Machine-learning estimates, not calculations

estimated r2SCAN+rVV10 run on P6/mmm YSi2(11-20) on P6/mmm HfB2(0001) finished: work of separation per unit area = 3.47 J/m2
estimated r2SCAN+rVV10 run on B2 HoRh (110)/monoclinic HfSe3 (001) junction (remark: this method failed a lab check: work of separation) finished: work of separation per unit area = 1.8 J/m2
estimated r2SCAN+rVV10 run on tetragonal CuAu (001)/orthorhombic PbZrO3 (001) junction (remark: this method failed a lab check: work of separation) finished: work of separation per unit area = 1.83 J/m2
estimated r2SCAN+rVV10 run on hexagonal CuS (0001)/tetragonal HfH2 (112) junction finished: work of separation per unit area = 2.6 J/m2
estimated r2SCAN+rVV10 run on cubic YSb (100)/hexagonal MoTe2 (0001) junction (remark: this method failed a lab check: work of separation) finished: work of separation per unit area = 0.38 J/m2
estimated r2SCAN+rVV10 run on spinel Mg2GeO4 (111)/hexagonal AgCoO2 (0001) junction finished: work of separation per unit area = 1.91 J/m2
estimated r2SCAN+rVV10 run on cubic YNiBi (110)/tetragonal HgCdTe2 (112) [zincblende (110)] junction finished: work of separation per unit area = 1.53 J/m2
estimated r2SCAN+rVV10 run on NaCl-type TbTe (100)/cubic LaMg2 (110) junction finished: work of separation per unit area = 1.2 J/m2
estimated r2SCAN+rVV10 run on Pm-3m Ni3Ge(111) on Fm-3m Co(100) finished: work of separation per unit area = 3.97 J/m2
estimated r2SCAN+rVV10 run on Ce (111) on a TaSi2 (0001) substrate (remark: this method has passed no lab check, and failed one on pairs that react) finished: interface separation energy = 3.26 J/m2
estimated r2SCAN+rVV10 run on cubic LuPd (110)/cubic CoGa (110) junction finished: work of separation per unit area = 3.02 J/m2
estimated r2SCAN+rVV10 run on P-3m1 ZrTe2(0001) on I4/mcm Hf2Si(211) finished: work of separation per unit area = 1.21 J/m2